Properties predicted by machine learning.

crystal, space group, system, theory, remark, result
InAlP2, "I-42d, #122", (116) surface, ML-r2SCAN+rVV10, -, specific surface energy 1.10 J/m²
Ba3SnO(100) (Pm-3m) with a Nd(0001) (P6_3/mmc) overlayer, -, -, ML-r2SCAN+rVV10, this method failed a lab check, work of separation 1.40 J/m²